Machine-learning estimates, not calculations

According to surrogate HSE06, the Lu_Hf-V_O complex in polar orthorhombic HfO2 (remark: shallow levels aren't counted) has a ε(+2/+1) above the valence band maximum of 0.35 eV.